Machine-learning estimates, not calculations

## monoclinic HfO2 (P21/c), Nb on Hf's site next to Zr on Hf's site
surrogate HSE06 results
binding energy (positive if they attract) (Nb_Hf(0) + Zr_Hf(0) → Nb_Hf–Zr_Hf(0)): 0 eV

## monoclinic ZrO2 (P21/c), interstitial Co next to interstitial H
surrogate HSE06 results
binding energy (positive if they attract) (between neutral defects): 1.67 eV

## BN (F-43m), Mg on B's site next to interstitial Fe
ML-predicted HSE06 results
binding energy (positive if they attract) (Mg_B(-1) + Fe_i(+2) → Mg_B–Fe_i(+1)): 2.49 eV

## diamond cubic Si (Fd-3m), interstitial Cu next to interstitial Cu
ML-HSE06 results
binding energy (positive if they attract) (Cu_i(0) + Cu_i(+1) → Cu_i–Cu_i(+1)): 0.27 eV

## rutile (TiO2), K on Ti's site next to interstitial Mn
surrogate HSE06 results
binding energy (positive if they attract) (K_Ti(0) + Mn_i(+4) → K_Ti–Mn_i(+4)): 0.29 eV

## beta-Ga2O3 (C2/m, monoclinic), Cu_i–N_i complex
ML-estimated HSE06 results
binding energy (positive if they attract) (between neutral defects): 2.35 eV

## rhombohedral LaAlO3 (R-3c, rhombohedral), Nb_La–Zn_La complex
estimated HSE06 results
binding energy (positive if they attract) (Nb_La(+1) + Zn_La(-1) → Nb_La–Zn_La(0)): 0.43 eV

## HfSiO4 (I41/amd, tetragonal), C_O–Y_Hf complex
surrogate HSE06 results
binding energy (positive if they attract) (C_O(+6) + Y_Hf(-1) → C_O–Y_Hf(+5)): 2.09 eV